Approximate values from a learned model

Task: estimate the ML-r2SCAN+rVV10 result for HPTeO₅ [Cm].
Answer: estimated dE_g/d ln V -1.3 eV